Q: What is the ML-estimated band gap of Yb₁₁Zr₄S₂₂?
A: 2.27 eV. Q: What is the ML-estimated band gap of LaY₃O₆?
A: 6.02 eV. Q: What is the ML-estimated band gap of Li₀.₁K₀.₉InSe₂?
A: 2.55 eV. Q: What is the ML-estimated band gap of Al0.04Co0.96F3?
A: 2.61 eV. Q: What is the ML-estimated band gap of Mn₀.₀₉Mg₀.₉₁SiN₂?
A: 2.34 eV. Q: What is the ML-estimated band gap of Li₂AgN?
A: 0.74 eV. Q: What is the ML-estimated band gap of B0.01In0.99As?
A: 0.06 eV. Q: What is the ML-estimated band gap of Cd₁₂Ag₆S₂₁I₂Cl?
A: 2.05 eV. Q: What is the ML-estimated band gap of Er₂HfS₅?
A: 0.60 eV. Q: What is the ML-estimated band gap of K₂Sb₀.₀₈Re₀.₉₂H₉?
A: 5.38 eV. Q: What is the ML-estimated band gap of LaPS3.6Se0.4?
A: 2.91 eV. Q: What is the ML-estimated band gap of LiAs₃?
A: 1.97 eV. Q: What is the ML-estimated band gap of Al₀.₃₇Ga₀.₆₃N?
A: 4.67 eV. Q: What is the ML-estimated band gap of SnO₀.₉₄F₀.₀₆?
A: 1.22 eV. Q: What is the ML-estimated band gap of Cs₃Ta₂VS₁₁?
A: 2.43 eV. Q: What is the ML-estimated band gap of Sr0.3Ba0.7Cd2Si2O6F2?
A: 4.88 eV.